Machine-learning estimates, not calculations

Compound & Functional & Remark & W_sep [J/m2] \\
\hline
Fm-3m Al(100) on I41md NbP(101) & ML-r2SCAN+rVV10 & - & 2.65 \\
NiSb2 (010)/HoHg (100) & ML-r2SCAN+rVV10 & - & 2.58 \\
cubic C (111)/ZnGeO3 (0001) & ML-r2SCAN+rVV10 & - & 0.7 \\
LaBi (100)/TiS3 (001) & ML-r2SCAN+rVV10 & this method failed a lab check: work of separation & 0.77 \\